These calculated values have been blurred a little, so none is exact.

Modelling Sn on Hf's site next to interstitial N in monoclinic HfO2 (P21/c) with approximate HSE06, one finds that the metastable double acceptor level (−/2−) below E_c is 1.36 eV.
Property: metastable double donor level (2+/+) below E_c; system: arsenic at a substitutional site complexed with arsenic at a substitutional site in diamond (C); approximate HSE06 value: 2.15 eV.
Approximate HSE06 | yttrium-site silicon complexed with interstitial oxygen in bixbyite Y2O3 (remark: the host may rearrange around Si_Y–O_i(+3)) | metastable triple donor level (3+/2+) below E_c | about 5.0 eV
Approximate HSE06 | nitrogen in an interstitial position complexed with nitrogen in an interstitial position in monoclinic HfO2 (remark: N_i–N_i(+6) may not be converged) | metastable transition level (6+/5+) below E_c | about 4.80 eV
Approximate HSE06 puts the metastable acceptor level (0/−) below E_c for nitrogen-site carbon complexed with a missing aluminum atom in wurtzite AlN (remark: C_N–v_Al(0) can rearrange into a lower defect; C_N–v_Al can rearrange into a lower defect) at about 2.95 eV.
Approximate HSE06 metastable transition level (6+/5+) below E_c for oxygen-site carbon complexed with a missing oxygen atom in HfZrO4 (Pc, #7, an ordered alloy) (remark: the host may rearrange around C_O–v_O(+6); C_O–v_O(+6) may not be converged): 2.97 eV.
With the approximate HSE06 functional, the metastable donor level (+/0) below E_c for oxygen-site fluorine complexed with aluminum-site germanium in alpha-Al2O3 (R-3c, #167) works out to 3.8 eV.
For the metastable triple acceptor level (2−/3−) below E_c for hafnium-site titanium complexed with nitrogen in an interstitial position in monoclinic HfO2 (remark: Ti_Hf–N_i(-3) can rearrange into a lower defect; Ti_Hf–N_i can rearrange into a lower defect), the approximate HSE06 value is 2.73 eV.
Checked the approximate HSE06 metastable transition level (3−/4−) below E_c for lanthanum-site germanium complexed with oxygen-site nitrogen in hexagonal La2O3 (P-3m1, #164) (remark: some electrons of Ge_La–N_O(-4) may be the host's own) and got about 1.1 eV.
The approximate HSE06 number for the metastable acceptor level (0/−) below E_c of yttrium-site germanium complexed with a missing yttrium atom in C-type Y2O3 (remark: the host may rearrange around Ge_Y–v_Y(0)) is about 3.49 eV.
For N on O's site next to a vacancy of O in monoclinic ZrO2 (P21/c), the approximate HSE06 metastable triple donor level (3+/2+) below E_c is about 3.4 eV.
The table lists the approximate HSE06 metastable transition level (5+/4+) below E_c for gallium-site lithium complexed with oxygen-site nitrogen in β-Ga2O3 (C2/m, #12) (remark: Li_Ga–N_O(+5) has rearranged away from the named sites; the host may rearrange around Li_Ga–N_O(+5); Li_Ga–N_O(+5) may not be converged) as 3.19 eV.
Result for a missing phosphorus atom in 3C-GaP (remark: v_P can rearrange into a lower defect), approximate HSE06 level, metastable double acceptor level (−/2−) below E_c: -0.01 eV.
If you need the metastable transition level (4+/3+) below E_c for oxygen-site nitrogen complexed with indium-site tungsten in InGaZnO4 (P2/m, #10, an ordered alloy), approximate HSE06 gives about 1.26 eV.
Approximate HSE06 predicts the metastable acceptor level (0/−) below E_c for interstitial H in 3C-SiC (F-43m) to be about 1.19 eV.
For the metastable acceptor level (0/−) below E_c for As on N's site next to interstitial H in wurtzite GaN (P63mc), the approximate HSE06 value is 1.05 eV.
